Surrogate-model predictions

- CaZrO₃(001) (Pnma)/ZrGeO₄(001) (I4₁/a) interface: ML-estimated r²SCAN+rVV10 work of separation (WoS) 1.67 J/m2
- P21/m MoTe2(001) on R-3 MgTiO3(01-12): ML-estimated r²SCAN+rVV10 (remark: this method failed a lab check: work of separation) work of separation (WoS) 0.34 J/m2
- Ga₂O₃(100) (C2/m)/Na₄OI₂(001) (I4/mmm) interface: ML-estimated r²SCAN+rVV10 work of separation (WoS) 0.3 J/m2
- Ni(110) (Fm3̄m)/LaTaO₄(100) (P2₁/c) interface: ML-estimated r²SCAN+rVV10 (remark: this method failed a lab check: work of separation) work of separation (WoS) 1.16 J/m2